Estimated by a model fitted to DFT

Crystal; Symmetry; System; Theory; Migration barrier [eV]
zinc(II) selenide; F-43m; vacancy-mediated W diffusion on the Zn sublattice, zinc-blende, +2 charge state; surrogate r²SCAN; 2